| formula | functional | interface energy [J/m²] |
|---|---|---|
| PdGe on InP(001) | ML-r2SCAN meta-GGA | 0.75 |
| ErAs contact on InAlAs2(001) | ML-r2SCAN meta-GGA | 0.78 |
| ScRh3 contact on diamond(110) | ML-r2SCAN meta-GGA | 3.74 |
| PtSi contact on H-terminated diamond(110) | ML-r2SCAN meta-GGA | 0.40 |
| PtGe on O-terminated diamond(111) | ML-r2SCAN meta-GGA | -2.11 |
| Pt2Si contact on Ge(110) | ML-r2SCAN meta-GGA | 0.59 |
| YAg contact on CdS(000-1) | ML-r2SCAN meta-GGA | -2.44 |
| Hf5Sn3 contact on ZnSe(110) | ML-r2SCAN meta-GGA | 0.03 |
| W5Si3 contact on InAs(110) | ML-r2SCAN meta-GGA | 1.58 |
| Pd5B2 contact on Si(111), with Zr segregation | ML-r2SCAN meta-GGA | -0.28 |
| LaNi3 contact on GaSb(110) | ML-r2SCAN meta-GGA | -0.80 |
| α-FeSi2 contact on AlGaSb2(001) | ML-r2SCAN meta-GGA | 1.67 |
| Ca5Au3 on GaN(000-1) | ML-r2SCAN meta-GGA | 0.99 |
| ZrNi3 contact on O-terminated diamond(110) | ML-r2SCAN meta-GGA | -0.95 |
| LaGa2 on diamond(110) | ML-r2SCAN meta-GGA | 4.02 |
| ErZn12 on BP(001) | ML-r2SCAN meta-GGA | 1.13 |
| ErBi contact on Si(001), with Sn segregation | ML-r2SCAN meta-GGA | 0.87 |
| TiZn3 contact on c-BN(110) | ML-r2SCAN meta-GGA | 2.99 |
| Tl on GaN(10-10) | ML-r2SCAN meta-GGA | 1.67 |
| YCo5 on 4H-SiC(0001) | ML-r2SCAN meta-GGA | 1.73 |
| TiTe contact on Cd2SeTe(110) | ML-r2SCAN meta-GGA | -0.03 |
| VPd2 on diamond(110) | ML-r2SCAN meta-GGA | 3.80 |
| Ni3B contact on diamond(111) | ML-r2SCAN meta-GGA | 3.47 |
| Zr3Si2 on InAlP2(110) | ML-r2SCAN meta-GGA | 0.27 |